Output of a DFT surrogate for materials that may not exist:

[ML-r²SCAN] YCaCo [Pnma]: abs. cross section per particle volume (small sphere in water, 400–700 nm) = 20.0 μm²/μm³